| crystal | symmetry | theory | mh [m₀] |
|---|---|---|---|
| Ho₅Cr₄As₅O₂₈ | P1 | ML-r2SCAN+U | 11.1 |